Neural-network predictions for materials that may not exist (not calculations)

Calculations on CoF6Ti (space group C2/m, No. 12) with ML-HSE06 yield an estimated band gap of 3.81 eV.
Calculations on a (1 1 1)-oriented HfO2 surface (space group Fm-3m, No. 225) with ML-r2SCAN yield an ionization energy of 7.00 eV.